A fitted model's guesses for real and hypothetical materials (not first-principles results):

formula	symmetry	system	method	remark	result
Pm-3m Ca3BiN(110) on Pnma BaI2(101), fit 2	-	-	ML-r²SCAN+rVV10	this method failed a lab check	W_sep 0.48 J/m2
NpK4S5	I4/m	300 K	ML-r²SCAN+rVV10	-	phonon thermal conductivity of the isotopically pure crystal 1.70 W m-1 K-1